## W₂Ta₅C₅(100) surface in P4₂/nmc
ML-r²SCAN results
work function φ: 3.98 eV

## β-Al₁.₅In₀.₂₅Ga₀.₂₅O₃/β-Al₀.₅In₀.₂₅Ga₁.₂₅O₃ grown on β-Al₀.₇₅Ga₁.₂₅O₃(001)
an ML model of a dielectric-dependent hybrid with spin–orbit coupling results
remark: this method failed a lab check
hole barrier from β-Al₁.₅In₀.₂₅Ga₀.₂₅O₃ into β-Al₀.₅In₀.₂₅Ga₁.₂₅O₃: -0.36 eV

## Y-Si-Al-O-N glass (cation ratio Y:Si:Al = 69:23:8, N/(N+O) = 0.09)
ML-r²SCAN results
remark: a learned potential made the glass
predicted band gap including tail states: 3.71 eV

## amorphous Si98Mo2 oxynitride with 45% N
ML-r²SCAN results
remark: a learned potential made the glass
static k value: 6.11